Surrogate-model predictions

monoclinic Ga2O3, 1NN complex of a single Be atom replacing Ga with the P-on-Ga substitution; ML-estimated HSE06; binding energy when E_F lies at the host's own trapped hole's level: -0.06 eV
bixbyite In2O3 (space group Ia-3), As at an In site next to Hf replacing an In atom; estimated HSE06; equilibrium binding energy at the conduction band's bottom: 0.25 eV
silicon, complex of interstitial Fe and an extra, interstitial H atom; ML-HSE06; pair binding energy at total charge +1: 0.71 eV
CaF2 (space group Fm-3m), Ti on Ca's site next to Y on Ca's site; ML-estimated HSE06; binding energy, neutral complex from neutral partners: 0.63 eV
theta-Al2O3, Si_Al-Si_Al pair; estimated HSE06; binding energy for Si_Al(-1) + Si_Al(+1) → Si_Al–Si_Al(0): 0.94 eV
wurtzite GaN (space group P63mc), nearest-neighbour configuration of one C atom in place of a host Ga atom and Nb substituting for Ga; ML-HSE06; energy lowering upon pairing, C_Ga(+1) + Nb_Ga(0) → C_Ga–Nb_Ga(+1): 0.81 eV
cubic Y2O3 (space group Ia-3), Zn atom occupying an Y site paired with a vacant O site; ML-predicted HSE06; equilibrium binding energy at mid-gap: 1.64 eV
InGaZnO4 (space group P2/m), Y substituting for Zn and the N_O substitutional defect side by side, an ordered alloy; ML-estimated HSE06; pair binding energy (N_O(-1) + Y_Zn(+1) → N_O–Y_Zn(0)): 0.53 eV